ML estimates for known or invented materials (not first-principles results):

Within ML-r2SCAN and r2SCAN+rVV10, GaCsBr₄ in Pnma is found to have an electronic permittivity of 2.89. Within ML-HSE, InCs₂F₅ in Cmcm is found to have an electronic permittivity of 2.11. Within ML-HSE, LiBa2AlS4 in P21/m is found to have an electronic permittivity of 4.46. Within ML-r²SCAN, CaC2Te2N2 in R3c is found to have an electronic permittivity of 4.46. Within ML-HSE, ZrTi3Zn2Ge6N14 in P1 is found to have an electronic permittivity of 6.61. Sn₃Ca₄Sr₄Ge in P1 was studied in ML-r²SCAN, where its electronic permittivity by r2SCAN equals 13.5. Be₃Nd₉S₉N₅ in Pnma was studied in ML-HSE, where its electronic permittivity equals 6.40. GaFr₃F₆ in Fm3̄m was studied in ML-r²SCAN, where its electronic permittivity equals 2.37. Within ML-HSE, C₄H₄Cu₂O₆ in C222₁ is found to have an electronic permittivity of 2.82. ordered Cd₀.₅Zn₀.₅Se in P3m1 was studied in ML-HSE, where its electronic permittivity equals 6.00. Within ML-r²SCAN, MoV₂TiO₁₀ in P2₁ is found to have an electronic permittivity by r2SCAN of 4.75. Within ML-HSE, USc₂Rb₂S₆ in C2/m is found to have an electronic permittivity of 4.48. Within ML-r²SCAN, Bi₃Nb₂La₃O₁₄ in C222₁ is found to have an electronic permittivity by r2SCAN of 5.54. Within ML-r²SCAN, HgGa₂Al₂HfO₉ in Pbcn is found to have an electronic permittivity of 4.09. ordered Y₂Te₁.₅S₁.₅ in R3m was studied in ML-r²SCAN, where its electronic permittivity equals 7.21. Within ML-r²SCAN, Rb₂InH₂P₂O₆Cl in P3̄m1 is found to have an electronic permittivity of 2.49. Within ML-r²SCAN, Ti₆O₁₃K₂ in C2/m is found to have an electronic permittivity of 4.71. Within ML-r²SCAN, Rb2ZnP2SeCl5 in I4/mmm is found to have an electronic permittivity by r2SCAN of 3.40. Fe₂Ga₂SiO₈H₂ in I4̄2m was studied in ML-r²SCAN, where its electronic permittivity equals 3.54. Within ML-r²SCAN, Nb₂BaO₆ in P4/nnc is found to have an electronic permittivity by r2SCAN of 5.42. CoB₂O₄ in Cc was studied in ML-HSE, where its electronic permittivity equals 3.24. Within ML-HSE, BiCu₂O₆As in Pnma is found to have an electronic permittivity of 4.33. IrP₃ in P1̄ was studied in ML-r²SCAN, where its electronic permittivity equals 14.7. C₉H₅BrO₂ in P2₁ was studied in ML-r²SCAN, where its electronic permittivity by r2SCAN equals 3.24.